{"formula": "KTaO3/NaSbO3 on GdScO3(001)", "xc": "an ML model of a dielectric-dependent hybrid with spin–orbit coupling", "remark": "this method failed a lab check", "hole barrier from the first layer into the second [eV]": 0.41}
{"formula": "Y0.5Bi0.5ScO3/Y0.5Bi0.5Sc0.75Lu0.25O3 on SrZrO3(001)", "xc": "an ML model of a dielectric-dependent hybrid with spin–orbit coupling", "remark": "this method failed a lab check", "hole barrier from the first layer into the second [eV]": -0.05}
{"formula": "NaTaO3/K0.5Ag0.5TaO3 on NaNb0.75Sb0.25O3(001)", "xc": "an ML model of a dielectric-dependent hybrid with spin–orbit coupling", "remark": "this method failed a lab check", "hole barrier from the first layer into the second [eV]": -0.70}
{"formula": "β-Al0.25Ga1.75O3/β-Al1.25In0.25Ga0.5O3 on β-Al0.75In0.5Ga0.75O3(010)", "xc": "an ML model of a dielectric-dependent hybrid with spin–orbit coupling", "remark": "this method failed a lab check", "hole barrier from the first layer into the second [eV]": 0.20}
{"formula": "β-Al0.5Ga1.5O3/β-AlIn0.5Ga0.5O3 on β-Ga2O3(−201)", "xc": "an ML model of a dielectric-dependent hybrid with spin–orbit coupling", "remark": "this method failed a lab check", "hole barrier from the first layer into the second [eV]": -0.26}
{"formula": "BaHf0.5Sn0.5O3/PbSnO3 on GdScO3(001)", "xc": "an ML model of a dielectric-dependent hybrid with spin–orbit coupling", "remark": "this method failed a lab check", "hole barrier from the first layer into the second [eV]": -0.96}
{"formula": "Ba0.5Ca0.5HfO3/BaZr0.75Ti0.25O3 on NaTa0.25Sb0.75O3(001)", "xc": "an ML model of a dielectric-dependent hybrid with spin–orbit coupling", "remark": "this method failed a lab check", "hole barrier from the first layer into the second [eV]": -0.12}
{"formula": "PbHf0.75Sn0.25O3/LaAl0.25Y0.75O3 on KTa0.75Sb0.25O3(001)", "xc": "an ML model of a dielectric-dependent hybrid with spin–orbit coupling", "remark": "this method failed a lab check", "hole barrier from the first layer into the second [eV]": 0.56}
{"formula": "KTa0.5Sb0.5O3/SrGeO3 on Y0.5Bi0.5ScO3(001)", "xc": "an ML model of a dielectric-dependent hybrid with spin–orbit coupling", "remark": "this method failed a lab check", "hole barrier from the first layer into the second [eV]": -0.67}
{"formula": "β-Al1.5Ga0.5O3/β-Al0.75Ga1.25O3 on β-Ga2O3(010)", "xc": "an ML model of a dielectric-dependent hybrid with spin–orbit coupling", "remark": "this method failed a lab check", "hole barrier from the first layer into the second [eV]": -0.15}
{"formula": "Ba0.5Pb0.5Hf0.25Sn0.75O3/KNbO3 on BaTiO3(001)", "xc": "an ML model of a dielectric-dependent hybrid with spin–orbit coupling", "remark": "this method failed a lab check", "hole barrier from the first layer into the second [eV]": 0.19}
{"formula": "Ba0.5Sr0.5ZrO3/LaLuO3 on Ba0.5Sr0.5ZrO3(001)", "xc": "an ML model of a dielectric-dependent hybrid with spin–orbit coupling", "remark": "this method failed a lab check", "hole barrier from the first layer into the second [eV]": -0.70}
{"formula": "LaAl0.75Lu0.25O3/PbHf0.5Ti0.5O3 on SrTiO3(001)", "xc": "an ML model of a dielectric-dependent hybrid with spin–orbit coupling", "remark": "this method failed a lab check", "hole barrier from the first layer into the second [eV]": -0.78}
{"formula": "β-Al0.25In0.25Ga1.5O3/β-Al0.5Ga1.5O3 on β-Al0.75Ga1.25O3(001)", "xc": "an ML model of a dielectric-dependent hybrid with spin–orbit coupling", "remark": "this method failed a lab check", "hole barrier from the first layer into the second [eV]": 0.04}
{"formula": "SrSn0.75Ti0.25O3/KTa0.5Nb0.5O3 on NaSbO3(001)", "xc": "an ML model of a dielectric-dependent hybrid with spin–orbit coupling", "remark": "this method failed a lab check", "hole barrier from the first layer into the second [eV]": -0.17}